The numbers that follow are not calculations or measurements: all are machine-learned estimates of what the specified method would give. Some random noise has been added.

With surrogate HSE06, the pair binding energy for the first-neighbour pair formed by a substitutional Mg atom and Re substituting for Si in silicon (remark: all defects neutral) is 0.98 eV.
System: a single Mg atom replacing Ge at the amorphous Al0.8Y0.2O1.5/Ge(001) interface (remark: an idealized interface; a learned potential made the glass); functional: surrogate r2SCAN; interfacial segregation energy: -3.3 eV.
Surrogate HSE06 | the nearest-neighbour configuration of Zn on a host lattice site and Ca on a host lattice site in Si (Fd-3m) | pair binding energy (energy of the isolated neutral defects minus that of the neutral pair) | 1.96 eV
Modelling a single Ga2SbV defect in germanium with surrogate HSE06, one finds that the vacancy-dopant cluster binding energy (amount by which the neutral cluster lies below all its isolated neutral parts) is 2.36 eV.
For the neutral complex binding energy of the nearest-neighbour pair of the Al adatom and a single C atom replacing Se in monolayer WSe2, surrogate HSE06 yields 2.84 eV.
Using surrogate HSE06, we find that the overall cluster binding energy (all species neutral, positive when more stable than the fully separated parts) for the dopant-decorated vacancy Sb2SV in Si is about 5.8 eV.
The value we adopt for the surrogate HSE06 interstitial trapping energy of a single Pd interstitial trapped by a vacancy whose nearest neighbours include four C in silicon (remark: all defects neutral) is 2.06 eV.
Here the impurity-modified work of separation for CuAu(101)/TaN(110) (rock salt structure) with 8.6e14 atoms/cm² of H between film and substrate (remark: not checked against measurements) is given by surrogate r2SCAN as 0.6 J/m2.
In the surrogate r2SCAN description of the Ta interstitial at the interface of Si(001) with an overlayer of Ni3Sb (remark: an idealized interface), the bulk-to-interface segregation energy is -2.37 eV.
Checked the surrogate HSE06 pair binding energy for the V_O defect in the first coordination shell of Pt occupying one Ga site in β-Ga2O3 (remark: all defects neutral) and got 0.4 eV.
For reference, the surrogate r2SCAN segregation energy (final minus initial energy as the dopant leaves the semiconductor interior for the best interface site) for the Al/Ge(111) interface with interstitial O (remark: an idealized interface) is about -2.63 eV.
Applied to the Sb(0001)-on-Nb-ended NbB2(0001) (aluminium diboride structure) interface carrying H impurities at 3.7e14 cm⁻² (remark: this method has passed no lab check, and failed one on pairs that react), surrogate r2SCAN+rVV10 gives the relaxed interfacial work of separation as 1.7 J/m2.
The relaxed interfacial work of separation obtained with surrogate r2SCAN for Sn(100) bonded to ZrSiO4(100) (zircon structure) with 1.25 ML of F in between (remark: not checked against measurements) is 0.8 J/m2.
Turning to one Bi atom in place of a host Si atom in the interfacial region of PdGe/Si(111) (remark: an idealized interface), the surrogate r2SCAN best-site segregation energy (interface minus semiconductor interior) amounts to -0.8 eV.
Turning to SiGe (F-43m) containing one Zr atom in an interstitial position and the Ca-on-Ge substitution as nearest neighbours (remark: all defects neutral), the surrogate HSE06 defect-pair binding energy amounts to about 2.5 eV.
